Estimates, from a fitted model

compound | ML-estimated total thermal conductivity [W/(m K)]
PdS1.92Te0.08 17.4
GaGe0.95Si0.05Se3 1.58
Pr3B5O12 4.14
Li0.79Ag0.21InSb2 2.33
Ga3NbO7 2.51
Rb3Sb3I9Cl11 0.53
Al0.06Ga0.94N 43.6
Zr0.5Ti0.5CoSb 11.7
YPSe 2.58
Eu2.79Dy1.21Bi3 1.33
KErW2O8 2.92
Ag8SiS5.27Se0.73 0.232
Zn0.88Be0.12Se 4.91
Ag9BiS6 0.208
KYb(SO4)2 2.93
Ce2TiGePt2Se8 0.69
HfCd2SiTe5Se 0.60
HCdCl3 1.09
GeSbOCl2 1.12
CsK2Ca3P4ClO14 1.33
In0.08Ga0.92As 13.5
MgIr2Se4 4.38
Pr2InCoO6 (Pnma) 2.64
OCl 2.28
Sc0.7Al0.3N 9.0
Li2.88Mn0.12PrSb2 1.77
PbPrSCl2 0.82
CrAs2 6.4
YIrTl0.7Sb0.3 7.8
Li2ZrTeSe6 (R3) 0.97
InClO 6.3
CdGe0.6Sn0.4As2 3.72